Estimates for ideal, clean interfaces

[surrogate r2SCAN+rVV10] Cmcm Nb2B3(010)/F-43m GaN(110) junction (remark: this method failed a lab check: work of separation): work of separation (WoS) = 3.44 J m-2
[surrogate r2SCAN+rVV10] Fd-3m TiW(100) [bcc (100)] on P42/mnm ZnSb2O6(100) (remark: this method failed a lab check: work of separation): work of separation (WoS) = 4.43 J m-2
[surrogate r2SCAN+rVV10] R-3 Y6WO12(01-12) on Fm-3m NaF(100): work of separation (WoS) = 0.74 J m-2
[surrogate r2SCAN+rVV10] Pm-3m TbZn(100) on P-6m2 MoC(10-10): work of separation (WoS) = 4.15 J m-2